| Crystal | Space group | Theory | CBM effective mass [m_0] |
|---|---|---|---|
| BaCaGaF7 | P4mm | ML-DFT (r2SCAN) | 0.60 |
| Tl3GaCuRe2F18 | P1 | ML-DFT (r2SCAN) | 32 |
| HgCd3Te4 | Amm2 | ML-r²SCAN+rVV10 | 0.073 |
| Ag2UO2Se2 | C2/m | ML-r²SCAN+rVV10 | 8.7 |
| C12H8CaHf2O5 | P-1 | ML-r²SCAN+rVV10 | 6.6 |
| Nb3PoBr7 | P3m1 | ML-r²SCAN+rVV10 | 2.72 |
| C14H12O4S | Cc | ML-DFT (r2SCAN) | 7.9 |
| Ca2NiInO6 | Pc | ML-r²SCAN+U | 4.3 |
| Ba2RaZn3F12 | Pmn2_1 | ML-DFT (r2SCAN) | 0.51 |
| Gd4Dy2Ho3Bi6I5O20 | P-1 | ML-DFT (r2SCAN) | 0.61 |
| HgAl2Si6S2 | R-3m | ML-HSE06 with spin-orbit coupling where it matters, over all directions | 0.41 |
| Ba4Ca4TiGeAs8 | P4_2/nmc | ML-r²SCAN+rVV10 | 0.62 |
| SrGe2As2 | P42mc | ML-r²SCAN+rVV10 | 0.36 |
| Sr2SiO3Cl2 | I4/m | ML-HSE06 with spin-orbit coupling where it matters, over all directions | 0.43 |
| O2H2ZnN3 | P-1 | ML-r²SCAN+rVV10 | 7.3 |
| SrCdAs2O7 | P-1 | ML-DFT (r2SCAN) | 0.41 |
| BaInMoF6 | P-3 | ML-r²SCAN+U | 0.84 |
| Rb17Sb3O33 | P1 | ML-r²SCAN+U | 1.92 |
| Mg5SiSb2 | I-4m2 | ML-r²SCAN+rVV10 | 0.33 |
| Cs6Rb2Te3Se9 | Fdd2 | ML-r²SCAN+rVV10 | 1.35 |
| Ge8O7S | P-1 | ML-r²SCAN+rVV10 | 0.73 |
| Ba2CrSnO6 | Cm | ML-r²SCAN+U | 7.1 |
| AlSnF7 | Cmcm | ML-DFT (r2SCAN) | 0.69 |
| C4H3KO4 | Cmm2 | ML-r²SCAN+rVV10 | 4.8 |